Surrogate-model predictions

ML-predicted r2SCAN+rVV10 predicts that a MoP(10-10)/Hg3S2Cl2(100) junction (remark: this method failed a lab check: work of separation) has a work of separation of 0.99 J/m².
ML-predicted r2SCAN+rVV10 gives a TiAl3(001)/LuIr2(110) junction a work of separation of 4.56 J/m².
ML-predicted r2SCAN+rVV10 gives a Mg2Sn(111)/ZnO2H2(010) junction a work of separation of 1.52 J/m².
ML-predicted r2SCAN+rVV10 predicts that Pnma CoB(210) on P-62m SrP(10-10) (remark: this method failed a lab check: work of separation) has a work of separation of 2.12 J/m².